Estimates, from a fitted model

Columns: ML-estimated thermal conductivity [W/(m K)]; ML-estimated linear thermal expansion coefficient [10⁻⁶/K]
NiMoSb is 12.6 9.9
MnTa0.2P0.8S3 is 3.14 12.5
HgSrS₂ is 0.87 14.2
Sc₂Sr₃O₅S is 2.83 11.0
InZn₃AgSe₅ is 1.25 8.0
P63/mmc SmCdN is 8.9 12.1
ZnRb₂P₄H₁₆O₂₀ is 0.98 25.5
Cd2Sn is 37.8 21.5
La₀.₉₇Bi₀.₀₃AgTeO is 1.44 14.3
Ca₀.₇₃Mg₀.₂₇CO₃ is 2.75 15.0
Hf₀.₉Fe₀.₁O₂ is 4.39 6.4
Y₂LuSrCs₂F₁₃ is 1.33 19.6
Tl₃TaO₄ is 1.23 21.1
PmLa₃S₆ is 1.31 12.6
MgGeAs2 is 8.4 5.2
Yb₂BaO₂F₄ is 2.42 13.8